Estimates from a network trained on simulations for materials that may not exist (not first-principles results)

At the ML-r²SCAN+rVV10 level, rhombohedral NaDyTe₂ (R3̄m) shows a CBM effective mass of 0.4 m_e.
At the ML-r2SCAN meta-GGA level, monoclinic Cu₃MoO₃ (P2₁/m) shows a G-modulus of 35 GPa.
At the ML-r²SCAN+rVV10 level, 1L-SnO in contact with Sb(0001) shows an unrelaxed W_sep of 0.2 J/m2.
According to ML-r²SCAN+D4, CrNi3H8O8 (R3) has a total (electronic + ionic) dielectric constant of 7.
At the ML-r²SCAN with HSE06's shift level, amorphous B₀.₆Ti₀.₂₂Zr₀.₁₈OxNy (N/(N+O) = 0.51) (remark: a learned potential made the glass; this method failed a lab check) shows an estimated E_Tauc of 3.2 eV.
According to ML-r2SCAN meta-GGA, a triclinic ZrSi₆Ge₈O₂₇(011) slab (P1) has an ionization energy of 6.8 eV.
According to ML-r2SCAN meta-GGA, amorphous As₁₈Ge₄₇S₁₉Se₁₆ (remark: a learned potential made the glass) has a static relative permittivity ε_r of 19.
At the ML-r2SCAN meta-GGA level, an orthorhombic CaCo₂O₄(001) slab (Pmmn) shows a γ_surf of 1.6 J/m2.
At the ML-r2SCAN meta-GGA level, trigonal NaTiTlSnCl₈ (P3̄1c) shows an effective mass of a hole (m*_h) of 1.6 m_e.
At the ML-r²SCAN+rVV10 level, amorphous Si68La20Ba12 oxynitride with 14% N (remark: a learned potential made the glass) shows an elastic modulus (E) of 77 GPa.
According to ML-DFT-LDA, the (100) surface of Hf3GeC (Pm-3m) has a γ_surf of 1.6 J/m2.
According to ML-HSE06+SOC, Ge/Ge₀.₅₉₃₇₅Si₀.₄₀₆₂₅, strained to Si₀.₀₃₁₂₅Ge₀.₉₆₈₇₅ (001) (remark: this method failed a lab check) has a barrier height for holes going from Ge to Si₀.₄₀₆₂₅Ge₀.₅₉₃₇₅ of 0.2 eV.
At the ML-r²SCAN+rVV10 level, 1L-MoSSe (S side down) in contact with Cd(0001) shows an unrelaxed W_sep of 0.5 J/m2.
According to ML-HSE06+SOC, Cd₀.₈₁₂₅Zn₀.₁₈₇₅Se/Hg₀.₂₅Cd₀.₂₅Mg₀.₅S₀.₄₃₇₅Se₀.₅₆₂₅, strained to Zn₀.₁₂₅Cd₀.₈₇₅Se (001) (remark: this method failed a lab check) has a barrier height for holes going from Zn₀.₁₈₇₅Cd₀.₈₁₂₅Se to Hg₀.₂₅Cd₀.₂₅Mg₀.₅S₀.₄₃₇₅Se₀.₅₆₂₅ of 0.3 eV.
According to ML-r²SCAN+rVV10, amorphous Sn₀.₈₃Ga₀.₁₇O₁.₉₁₅ (remark: a learned potential made the glass) has an elastic modulus (E) of 130 GPa.
At the ML-r²SCAN+rVV10 level, HoTe(100)/ZrTe₅(010) (remark: this method failed a lab check) shows a work of interfacial separation of 0.7 J/m2.